Machine-learning estimates, not calculations

| compound | method | remark | ideal work of separation [J/m2] |
|---|---|---|---|
| P63/mmc Mg(0001) on a Fd-3m LiZn(111) substrate | ML-estimated r2SCAN+rVV10 | - | 1 |
| Pm-3m ScPt(111) on Pm-3m CsCl(110) | ML-estimated r2SCAN+rVV10 | this method failed a lab check: work of separation | 0.7 |
| Pm-3m PrCd(110) on a P4/nmm WO3(001) substrate | ML-estimated r2SCAN+rVV10 | this method failed a lab check: work of separation | 2.5 |
| Pa-3 PtAs2(110) on a Fm-3m Xe(110) substrate | ML-estimated r2SCAN+rVV10 | - | 0.3 |
| C2/m Ga4GeO8(001) on a Fm-3m Rb2SnCl6(110) substrate | ML-estimated r2SCAN+rVV10 | - | 0.3 |
| Fm-3m Au(100) on F-43m TiPtSn(100) | ML-estimated r2SCAN+rVV10 | this method failed a lab check: work of separation | 2.6 |
| Pm-3n Nb3Ge(100) on Fm-3m Ni(100) | ML-estimated r2SCAN+rVV10 | - | 4.1 |
| Pm-3m SrHg(111) on P21/m HfSe3(001) | ML-estimated r2SCAN+rVV10 | this method failed a lab check: work of separation | 1.6 |
| P63/mmc Sr(0001) on a Fm-3m VN(100) substrate | ML-estimated r2SCAN+rVV10 | - | 1.3 |
| P63/mmc Lu(0001) on a P-3m1 BaMg2Bi2(0001) substrate | ML-estimated r2SCAN+rVV10 | this method failed a lab check: work of separation | 1.6 |
| P-31m SrSb2O6(10-11) on a R-3c GaF3(01-12) substrate | ML-estimated r2SCAN+rVV10 | - | 1.1 |
| I-4 Ni3P(100) on a Fm-3m Yb(100) substrate | ML-estimated r2SCAN+rVV10 | - | 2.8 |
| I4/mmm Gd2BiO2(101) on a F-43m AlAs(111)B substrate | ML-estimated r2SCAN+rVV10 | this method failed a lab check: work of separation | 1.5 |
| Fm-3m Co2FeAl(111) on Fddd TiGe2(010) | ML-estimated r2SCAN+rVV10 | - | 3.5 |
| Pbam Y4C5(110) on a Pnma IrGe(001) substrate | ML-estimated r2SCAN+rVV10 | - | 2.2 |
| P42/mnm GeO2(100) on a R3c LiTaO3(11-20) substrate | ML-estimated r2SCAN+rVV10 | - | 2.7 |
| P4/nmm HfSiS(001) on a Pca21 ZrO2(100) substrate | ML-estimated r2SCAN+rVV10 | this method failed a lab check: work of separation | 2 |
| Fm-3m ZrN(100) on a Pmmn TaNi3(001) substrate | ML-estimated r2SCAN+rVV10 | - | 3 |
| P-3m1 PtSe2(0001) on I-42d AgGaS2(110) | ML-estimated r2SCAN+rVV10 | this method failed a lab check: work of separation | 0.3 |
| Pm-3m YbHg(111) on a Fm-3m Mg2Si(110) substrate | ML-estimated r2SCAN+rVV10 | this method failed a lab check: work of separation | 1.6 |
| P3121 IrGe4(10-10) on a Pm-3m LaMg(100) substrate | ML-estimated r2SCAN+rVV10 | - | 2.9 |
| Fd-3m Si(111) on a R-3m NaErS2(0001) substrate | ML-estimated r2SCAN+rVV10 | - | 0.8 |
| C2/m Sr2Ru3O10(10-1) on an I4/mmm TiAl3(001) substrate | ML-estimated r2SCAN+rVV10 | - | 5.1 |
| Fm-3m NdSe(100) on a Fm-3m LiBr(100) substrate | ML-estimated r2SCAN+rVV10 | this method failed a lab check: work of separation | 0.4 |